According to ML-r²SCAN+rVV10, Ga7AlO12 in R32 has a me* of 0.3 mₑ.
At the ML-r²SCAN+rVV10 level, CHF2KO4S2 in P21/c shows an effective hole mass of 19 mₑ.
At the ML-r²SCAN+rVV10 level, Cs3Sc3PuSe8 (cesium scandium plutonium selenide) in R-3m shows a formation energy per atom of -1.8 eV atom⁻¹.
At the ML-r²SCAN+rVV10 level, SrHg3Te4 (strontium mercury telluride) in P-43m shows an elastic shear modulus of 7 GPa.
According to ML-r²SCAN+rVV10 with HSE06 band edges, the Al-terminated lithium aluminate (101)/lead (111) interface has an electron barrier height of 2.9 eV.
According to ML-r²SCAN+rVV10, amorphous C54Si39N7 at 2.506 g/cm³ (remark: a learned potential made the glass) has a formation energy of 0.3 eV atom⁻¹.
According to ML-HSE06 hybrid DFT, CdF2 in Fm-3m has an optical permittivity ε_opt of 2.5.
According to ML-r²SCAN with HSE06 band edges, O on the As site in lanthanum diarsenide in Cc (under the most favorable growth conditions for the defect) (remark: further charges may be stable) has a ΔHf (EF = E_VBM + Eg/2) of 1.8 eV.